README: all listed values are machine-learned estimates of what the stated method would give and should not be cited as calculations or measurements. Some random noise has been added.

Within the ML-estimated HSE approximation, the capture energy (drop in energy on adding one neutral interstitial to the neutral cluster) for one Nb atom in an interstitial position bound to the Sn4V cluster in diamond cubic silicon takes the value about 1.4 eV.
Method: ML-estimated HSE; property: binding energy (positive if they attract) (between neutral defects); structure: Mn on B's site next to interstitial Li in h-BN (P63/mmc); value: about 1.64 eV.
The predicted relaxed separation energy per unit area for the Au(111)/Ta<sub>3</sub>N<sub>5</sub>(011) (pseudobrookite structure) junction incorporating 12.5 F atoms per square nanometre (remark: not checked against measurements), using ML-estimated r²SCAN, is 0.42 J m-2.
For the complex formed by a Cu interstitial defect and a S-for-O substitution in α-quartz GeO2 (P3_121), ML-estimated HSE gives the binding energy (positive if they attract) (between neutral defects) as 0.0 eV.
Note on Cu<sub>2</sub>As (relaxed from COD 1527863) on Si(001) with Ga on a host lattice site at the interface (remark: an idealized interface): bulk-to-interface transfer energy (dopant energy at the best interface site minus that in the semiconductor) with ML-estimated r²SCAN is -0.6 eV.
ML-estimated r²SCAN bulk-to-interface transfer energy (dopant energy at the best interface site minus that in the semiconductor) for substitutional Sb on the Si site sitting between the ZrMo<sub>2</sub> film and the Si(001) surface (remark: an idealized interface): -1.5 eV.
Using ML-estimated HSE, we find that the association energy (neutral pair from neutral constituents, energy released on pairing) for the carbon-tantalum pair (C_O–Taᵢ) in beta-gallium sesquioxide (C2/m, monoclinic) is 3.71 eV.
In the case of an interstitial Al atom where LaGe meets Si(110) (remark: an idealized interface), the best-site segregation energy (interface minus semiconductor interior) from ML-estimated r²SCAN is about -2.53 eV.
